Formula  Space group  Method  Volumetric mass density [g/cm^3]
CsNiPd7Au7  C2  ML-r2SCAN meta-GGA  12.9
Na14Ag4Ge7Te7Se15  No. 38  ML-HSE06+D3  4.53
Rb3NdMo2Cl10O2  No. 2  ML-r2SCAN+U  3.31
BiMg2VO6  No. 62  ML-r2SCAN+rVV10  5.28
La12ScIn3As16  No. 123  ML-r2SCAN+rVV10  6.16
BaY5Cr5TiO18  No. 143  ML-r2SCAN+U  5.72
Zn4O3  No. 25  ML-r2SCAN meta-GGA  5.91
Sc3AlAs4  No. 221  ML-r2SCAN meta-GGA  4.74
Y2In6Al  No. 164  ML-r2SCAN meta-GGA  6.78
Al2TiGa2  No. 127  ML-r2SCAN meta-GGA  4.88
AgNiPu2S4  No. 63  ML-r2SCAN meta-GGA  7.58
CsKLiAlO3  No. 9  ML-PBE0  3.62